Predictions of a model fitted to DFT (not first-principles results)

hexagonal Sr6V2Ga8Si5 (space group #194) / ML-DFT (r2SCAN) / rigidity modulus 44.9 GPa
monoclinic BaCrF7 (space group #14) / ML-r²SCAN+U+rVV10 / estimated E_gap 0.69 eV
Ba0.5Pb0.5Sn0.5Ti0.5O3/SrZrO3 heterojunction, strained to Sr0.5Ca0.5ZrO3 (001) / an ML model of a dielectric-dependent hybrid + spin-orbit coupling (remark: this method failed a lab check) / band offset VBM(Ba0.5Pb0.5Sn0.5Ti0.5O3) − VBM(SrZrO3) 0.77 eV
Ca(001) on YF3(010) (β-YF3 structure) / ML-r²SCAN+rVV10 with HSE06 band edges / barrier height Φ_Bn 2.13 eV